Compound	Symmetry	Method	ω_p,min [eV]
SbTe3W5S5	P-3m1	ML-r2SCAN	0.4
Al5Pt2Ca	Immm	ML-r2SCAN	4.5
GaCuRh	P6_3/mmc	ML-r2SCAN	4.7
Pd2GaAlYb2	Cmme	ML-r2SCAN	2.3
In3Pt4Ba2Sb	P-4m2	ML-r2SCAN	2.0
Al2Pt2Co	Pmmn	ML-r2SCAN	3.5
IrFeLa2Ge4	Amm2	ML-r2SCAN	1.6
Pt4Ru2PdIrLa16	R3	ML-r2SCAN	1.7
Al5Cu5GeIrAu3	P4/mmm	ML-r2SCAN	4.8
Zn11RhY	P2/m	ML-r2SCAN	3.8
Pt6RuFe	C2/m	ML-r2SCAN	3.2
Pd12Cu7Sr2	P-6	ML-r2SCAN	2.8
MoSr3Te5	P2_1/m	ML-r2SCAN	0.2
Pt4Rh4Sc	I4/mmm	ML-r2SCAN	5.2
ReAg4Ca	Cmmm	ML-r2SCAN	3.5
Sc11Zn3Ir5Rh2	Cmcm	ML-r2SCAN	2.6
Pt9Co4Ga11	P2/m	ML-r2SCAN	2.7
CaInBi2O6	R-3	ML-r2SCAN	0.7
Al4PdRuY2	Amm2	ML-r2SCAN	3.0
AlLaCa	C2/m	ML-r2SCAN	1.3
Ru5Nb2YB2	Cmmm	ML-r2SCAN	2.3
Mn2In2Si2C	C2/m	ML-r2SCAN	1.7
Cu3Ca2Si2	C2/m	ML-r2SCAN	3.1
Y2TiGa8Pd12Pt	P-62m	ML-r2SCAN	2.5
CsFe3As2P	I41md	ML-r2SCAN	0.7
Te2Pt4Ga3Se	P4mm	ML-r2SCAN	2.0
Ru6Mg6Ba	Immm	ML-r2SCAN	2.0
CoPdSb6	C2/m	ML-r2SCAN+rVV10	2.3
PtBi5Sn10In2Li6	I4mm	ML-r2SCAN+rVV10	1.9
PdIr5La8	I-4	ML-r2SCAN	2.1
SiMnCoIr	Pmmm	ML-r2SCAN	3.1
Cu4PdSc5	P4/mmm	ML-r2SCAN	4.4